# A fitted model's guesses for known or invented materials (not simulated directly)

With ML-r²SCAN+rVV10 and r²SCAN, we obtain for monoclinic Sm3AsTe3 in Cm, #8 a polaron binding energy for electrons of 15 meV.